Formula & Space group & Method & Predicted band gap [eV] \\
\hline
Bi3O4F & P2/c & ML-r2SCAN meta-GGA & 2.9 \\
cubic Al16Ac7Zr6 & Fm-3m & ML-r2SCAN meta-GGA & 0.0 \\
triclinic Mo4Al3LaO12 & P-1 & ML-r²SCAN+rVV10 & 1.4 \\
tetragonal PdMnSrGe2 & I-4m2 & ML-r2SCAN meta-GGA & 0.0 \\
orthorhombic GaTcGe & Cmcm & ML-r²SCANh & 0.6 \\
tetragonal ScHf5YN7 & I-4m2 & ML-r2SCAN meta-GGA & 0.0 \\
CsLuUS5 & Cmc21 & ML-r²SCAN+rVV10 & 0.7 \\
tetragonal Y7Ba2N5F9 & P4/nbm & ML-r2SCAN meta-GGA & 0.0 \\
orthorhombic InPbSeI & Pmmn & ML-r²SCAN+rVV10 & 0.9 \\
cubic Zn4TeS3 & P-43m & ML-r²SCAN+rVV10 & 1.8 \\
orthorhombic Al3Pd8Ni & Fmmm & ML-r2SCAN meta-GGA & 0.0 \\
Bi2S2Cl7 & P2/m & ML-r²SCAN+rVV10 & 1.8 \\
orthorhombic NbBe3Zr12C14 & Pmmm & ML-r²SCAN+rVV10 & 0.0 \\
triclinic Pt2KSiF8 & P-1 & ML-r2SCAN meta-GGA & 0.0 \\
orthorhombic SnMgBaAs2 & Cmc2_1 & ML-r²SCAN+rVV10 & 0.9 \\
cubic RhCa3Sr & Pm-3m & ML-r2SCAN meta-GGA & 0.0 \\